# Surrogate-model predictions for known or invented materials

Task: estimate the ML-r2SCAN result for AlN(000$\bar{1}$) covered by Pd$_3$Sn.
Answer: interfacial energy 2.1 J/m2